Estimates for ideal, clean interfaces

Formula, Theory, Remark, Work of separation [J/m²]
P63/mmc Ti3AlC2(0001) on P63/mmc Ti2GaN(0001), ML-r2SCAN+rVV10, -, 4.9
SrCO3(100) (Pnma) with a LiPd(0001) (P-6m2) overlayer, ML-r2SCAN+rVV10, this method failed a lab check: work of separation, 0.9
P42/n Zr3Si(110) on P63/mmc Hf(0001), ML-r2SCAN+rVV10, -, 3.8
NbAs(001) (I41md) with an Ir3Ge7(110) (Im-3m) overlayer, ML-r2SCAN+rVV10, -, 3.8
P21/m TaSe3(10-1) on F-43m ZnTe(110), ML-r2SCAN+rVV10, this method failed a lab check: work of separation, 0.2
Nb2B3(010) (Cmcm) with an YbSi2(11-21) (P6/mmm) overlayer, ML-r2SCAN+rVV10, -, 3.4
Fm-3m Pb(100) on Pm-3m PrB6(111), ML-r2SCAN+rVV10, -, 0.8
P4/nmm HfSiS(001) on P63mc GaN(10-10), ML-r2SCAN+rVV10, this method failed a lab check: work of separation, 0.5